Estimated by a model fitted to DFT

ML-r2SCAN+rVV10 gives I4/mmm In(110) on I4122 CdAs2(110) (remark: this method failed a lab check: work of separation) a work of separation of 0.94 J/m².